According to ML-r2SCAN+rVV10, monolayer SnO/HfTe$_{2}$ has a work per unit area to rigidly separate the interface of 0.20 J m-2.
According to ML-r2SCAN with HSE06 band edges, Cl on S's site in Cu2Al2Se3S [C2] (in the growth that favours it most) (remark: further charges may be stable) has an E$_{form}$ (E$_{F}$ at midgap) of 1.31 eV.
At the ML-HSE06 hybrid DFT level, a N vacancy in monoclinic Ca(SCN)$_{2}$ [#15] (remark: further charges may be stable) shows an ε(+1/0) − E$_{v}$ of 2.11 eV.
At the ML-r2SCAN+rVV10 level, orthorhombic Ba$_{3}$Al$_{2}$As$_{4}$ [#62] (T = 300 K) shows a lattice thermal conductivity κ$_{l}$ in the absence of isotopic disorder of 1.27 W/(m·K).
At the ML-r2SCAN meta-GGA level, ErIn(BO3)2 [R-3, no. 148] shows a formation enthalpy of -2.84 eV/atom.
At the ML-r2SCAN+rVV10 level, Ag (111)/IrO$_{2}$ (110) (remark: this method failed a lab check) shows an ideal work of separation of 1.82 J m-2.
According to ML-r2SCAN+rVV10 with HSE06 band edges, tetragonal Zn$_{3}$P$_{2}$ (001) covered by cubic SrMnO$_{3}$ (100) has a VBO (SrMnO$_{3}$ relative to Zn$_{3}$P$_{2}$) of -1.63 eV.
At the ML-r2SCAN+rVV10 level, rhombohedral Bi (0001) grown on cubic KF (100) (remark: this method failed a lab check) shows an ideal work of separation of 0.17 J m-2.
At the ML-r2SCAN meta-GGA level, tetragonal Ti$_{2}$Sn$_{9}$Zn [#121] shows a predicted band gap of 0.00 eV.
At the ML-HSE06 hybrid DFT level, monoclinic FeTa(AsO$_{4}$)$_{2}$(SO$_{4}$) [#9] shows an electronic contribution to the dielectric constant of 3.18.
According to ML-r2SCAN+rVV10 with HSE06 band edges, cubic Bi$_{4}$Ge$_{3}$O$_{12}$ (100) covered by cubic CaF$_{2}$ (111) has a VBO (CaF$_{2}$ relative to Bi$_{4}$Ge$_{3}$O$_{12}$) of -2.18 eV.
According to ML-r2SCAN meta-GGA, Lu3GaSe2 [I4/mmm] has an electrical resistivity at 300 K of 29.5 μΩ cm.
At the ML-DFT (PBEsol) level, orthorhombic LuGa$_{3}$N$_{4}$ [#58] shows a bulk modulus B of 172 GPa.
At the ML-r2SCAN+rVV10 with HSE06 band edges level, monolayer MoTe$_{2}$/CoSi$_{2}$ (110) (remark: this method failed a lab check) shows an electron Schottky barrier of 0.57 eV.
At the ML-r2SCAN meta-GGA level, the (110) face of tetragonal BaFe$_{2}$TeO$_{6}$(O$_{2}$) [#123] shows a γ$_{surf}$ of 0.61 J m-2.
According to ML-r2SCAN+rVV10, Ca (001)/KCl (110) (remark: this method failed a lab check) has an ideal work of separation of 0.33 J m-2.
At the ML-r2SCAN with hybrid band edges level, amorphous La$_{0.6}$P$_{0.4}$O$_{1.16}$N$_{0.5}$ on GaN (remark: a learned potential made the glass; this method failed a lab check) shows a CBO (La$_{0.6}$P$_{0.4}$O$_{1.16}$N$_{0.5}$ relative to GaN) of 2.17 eV.
According to ML-r2SCAN+rVV10, monoclinic Sr$_{3}$CaGa$_{8}$Si$_{2}$Ge$_{6}$O$_{32}$(010) surface [#14] has a γ$_{surf}$ of 1.28 J m-2.
At the ML-r2SCAN+rVV10 with HSE06 band edges level, tetragonal Bi$_{2}$O$_{2}$Se (112) covered by hexagonal Ru (0001) (remark: this method failed a lab check) shows an electron Schottky barrier of -0.53 eV.
At the ML-r2SCAN+rVV10 with HSE06 band edges level, a Si vacancy in monoclinic SiTe$_{2}$ [#14] (at the defect's most favorable μ limit) (remark: further charges may be stable) shows an E$_{form}$ (E$_{F}$ at midgap) of 1.28 eV.
According to ML-r2SCAN meta-GGA, InAlSeO6 [P-421m, no. 113] has a mean κ$_{lat}$ at 300 K with no phonon–isotope scattering (r2SCAN phonon BTE) of 14.9 W/(m·K).
At the ML-r2SCAN with hybrid band edges level, amorphous Sn$_{0.9}$Zr$_{0.1}$O$_{2}$ on monolayer MoSe$_{2}$ (remark: a learned potential made the glass; this method failed a lab check) shows a CBO (Sn$_{0.9}$Zr$_{0.1}$O$_{2}$ relative to MoSe$_{2}$) of -1.51 eV.
According to ML-r2SCAN+rVV10, trigonal HfCdTe$_{3}$ [#164] has an electron band mass of 0.49 m_0.
At the ML-r2SCAN meta-GGA level, orthorhombic CuRh$_{6}$Ge$_{6}$ [#71] shows a plasma energy ħω_p of 3.60 eV.
According to ML-r2SCAN meta-GGA, CaPbIn2O6 [R3] has an electron band mass of 0.28 m_0.
At the ML-r2SCAN+rVV10 level, tetragonal Na$_{2}$MnRh$_{2}$Se$_{6}$ [#140] shows an electron band mass of 0.89 m_0.
At the ML-r2SCAN+rVV10 level, tetragonal MgF$_{2}$ (110) grown on tetragonal Bi$_{2}$O$_{2}$Te (112) (remark: this method failed a lab check) shows an ideal work of separation of 0.41 J m-2.
According to ML-r2SCAN meta-GGA, monoclinic KAlO$_{2}$(SeO$_{4}$)·3H$_{2}$O [#4] has a hole effective mass of 15.7 m_0.
According to ML-r2SCAN+rVV10, monolayer SnSe$_{2}$/Ta (110) has a work per unit area to rigidly separate the interface of 6.90 J m-2.
According to ML-r2SCAN+rVV10, Tl2UVCl6 [R3] has a hole effective mass of 30.0 m_0.
According to ML-r2SCAN meta-GGA, Mn3FeGe3 [C2/m] (remark: without LO-TO splitting) has a highest phonon wavenumber at q = 0 (without LO–TO splitting) of 305 cm⁻¹.
At the ML-r2SCAN meta-GGA level, monoclinic Li$_{4}$PbCrO$_{6}$ [#7] shows an electron band mass of 10.0 m_0.